Approximate values: calculated results with some random noise added.

For reference, the approximate HSE06 transition level below conduction band (-1/-2) for Al incorporated on the Si sublattice complexed with a C interstitial (Al_{Si}–C_{i}) in 4H-SiC is about -0.26 eV.
Within approximate PBE0, the transition level below conduction band (-1/-2) for N incorporated on the O sublattice complexed with an O monovacancy (NO–VO) in monoclinic ZrO2 (remark: at or just beyond a band edge in HSE06) comes to -0.1 eV.
Modelling a lattice vacancy complexed with an interstitial H atom (V_{Ge}–H_{i}) in diamond-cubic Ge (#227) with approximate HSE06, one finds that the transition level below conduction band (-1/-2) is about 0.47 eV.
Approximate HSE06 puts the transition level below conduction band (+1/0) for Ge incorporated on the Zr sublattice complexed with La incorporated on the Zr sublattice (GeZr–LaZr) in m-ZrO2 (remark: the host may rearrange around Ge_Zr–La_Zr(+1)) at 4.7 eV.
For the transition level below conduction band (+1/0) of Si on Hf's site next to interstitial O in monoclinic HfO2 (P21/c), approximate HSE06 yields about 4.8 eV.
